A machine-learned model estimated all of the following values to approximate the stated functional; they are not calculations or measurements. Some random noise has been added.

The relaxed work of separation (impurity left on the energetically preferred surface) for the Ni(001)/LiF(110) (rock salt structure) boundary decorated with Cl impurities at 5.2e14 cm⁻² (remark: not checked against measurements), according to ML-r2SCAN, is 0.1 J/m².
The table lists the ML-HSE06 cumulative binding energy for a vacancy decorated with one N and three As on adjacent substitutional sites in Ge (Fd-3m) (remark: all defects neutral) as 6.3 eV.
If you need the best-site segregation energy for Te on the Si sublattice sitting between the ReSi film and the Si(111) surface (remark: an idealized interface), ML-r2SCAN gives -1.4 eV.
What does ML-r2SCAN give for the interface segregation energy (referenced to the dopant inside the semiconductor, negative if the best interface site attracts it) of the N-on-Ge substitution at the Ge(111) face beneath a layer of PdSi (remark: an idealized interface)? about -1.8 eV.
The ML-HSE06 data give the interstitial binding energy (relative to the existing neutral cluster and a distant neutral interstitial, positive if bound) for the Cr interstitial held at the dopant-decorated vacancy Bi4V in Si as 0.72 eV.
ML-r2SCAN | ZrN(001) (rock salt structure) coated with Ta(110), with P at 2/3 monolayer coverage at the boundary (remark: not checked against measurements) | relaxed separation work (lower of the values for leaving the impurity on the film or on the substrate) | 1.58 J/m2
If ML-r2SCAN+rVV10 is used for Re(0001) bonded to Hf-ended SrHfO3(010) (orthorhombic perovskite structure) with B at 2.0 atoms per nm² in between (remark: this method failed a lab check: a work of adhesion's change between two substrates), the resulting separation energy per unit area (after relaxation, impurity kept on the side that minimizes the energy) is 1.97 J/m².
The ML-HSE06 functional places the binding energy (drop in energy from two distant neutral defects to one neutral pair) for monolayer MoSe2 containing one Pd atom adsorbed on the sheet and one Ru atom in place of a host Mo atom as nearest neighbours at 1.21 eV.
Estimated relaxed separation work (lower of the values for leaving the impurity on the film or on the substrate) for a layer of Mo(110) on a substrate of C-ended ζ-Fe2N-type W2C(110) with a sheet density of 1.1e15 H atoms per cm² sandwiched between them (remark: this method has passed no lab check, and failed one on pairs that react) (ML-r2SCAN+rVV10): 2.79 J/m2.
With the ML-r2SCAN functional, the segregation energy (minimum dopant energy over interface sites minus its energy within the semiconductor) for a substitutional Te atom in the interfacial region of Ta3Au/Si(110) (remark: an idealized interface) works out to about -1.89 eV.
Question: For Rh(111) on WO3(010) (monoclinic tungsten trioxide structure) with Zr impurities at 5.4e14 cm⁻² between them (remark: not checked against measurements), what is the relaxed separation work (lower of the values for leaving the impurity on the film or on the substrate) in ML-r2SCAN? Answer: 2.4 J/m2.
The ML-r2SCAN prediction for the energy of segregation (dopant at the optimal interface site minus dopant in the semiconductor) of Bi on a host lattice site sitting between the amorphous Tm0.9Zn0.1O1.45 film and the Ge(001) surface (remark: an idealized interface; a learned potential made the glass) is about -1.3 eV.
Using ML-HSE06, we find that the defect-pair binding energy (all species neutral, positive for attraction) for Cu at an interstitial site immediately neighbouring Hf at an interstitial site in zinc-blende GaSb is about 0.71 eV.
The table lists the ML-HSE06 defect-defect binding energy for one Fe atom in an interstitial position and substitutional B on the Ge site side by side in SiGe, ordered as zinc blende (the real alloy is random) (remark: all defects neutral) as 1.3 eV.
Using ML-r2SCAN, we find that the interface segregation energy (referenced to the dopant inside the semiconductor, negative if the best interface site attracts it) for the TiNi2Ga (relaxed from COD 1522461)/Si(001) interface with an extra Na atom between lattice sites (remark: an idealized interface) is about -0.38 eV.
If ML-HSE06 is used for Pt occupying one Al site as a nearest neighbour of one Nb atom in place of a host Al atom in α-Al2O3, the resulting pair binding energy (neutral charge states, negative if unbound) is 1.6 eV.
For reference, the ML-HSE06 pair stabilization energy (energy saved by combining two neutral defects into a neutral complex) for the nearest-neighbour configuration of the O_S substitutional defect and a single Hf atom replacing W in bulk 2H-WS2 is about 0.3 eV.
